Machine-learning estimates, not calculations

At the ML-r2SCAN+rVV10 level, cubic Cs₂TeBr₆(111)/trigonal CaZn₂P₂(0001) shows a work of separation of 0.37 J/m². According to ML-r2SCAN+rVV10, orthorhombic Y₃Ge₅(001)/tetragonal BaNb₇O₉(001) has a work of separation of 1.16 J/m². At the ML-r2SCAN+rVV10 level, P63/mmc Cd(10-11) on F-43m CdSe(100) (remark: this method failed a lab check: work of separation) shows a work of separation of 0.82 J/m². At the ML-r2SCAN+rVV10 level, hexagonal Ru(101̄0)/olivine-type BeAl₂O₄(100) (remark: this method failed a lab check: work of separation) shows a work of separation of 2.58 J/m². At the ML-r2SCAN+rVV10 level, F-43m ZnSe(110) on I4mm Pb2ZrTiO6(100) [perovskite (110)] shows a work of separation of 0.97 J/m². At the ML-r2SCAN+rVV10 level, orthorhombic Nb₂C(100)/cubic Mo₃Si(110) shows a work of separation of 5.13 J/m². At the ML-r2SCAN+rVV10 level, orthorhombic Ba₂ZnAs₂(010)/tetragonal MgH₂(110) shows a work of separation of 0.51 J/m². According to ML-r2SCAN+rVV10, I4/mcm RbN3(112) on Pa-3 PtAs2(110) has a work of separation of 0.62 J/m².